# Neural-network predictions for real and hypothetical materials

Crystal  Symmetry  System  Theory  Formation energy E_f [eV]
intermetallic Ti3RuMg  Cmcm  neutral Mg vacancy, Mg-rich conditions  ML-r²SCAN  1.46